According to ML-r2SCAN+U, the (110) surface of FeAl2O4 in I41/amd (from the bulk band edges) has an ionization potential of 4.69 eV.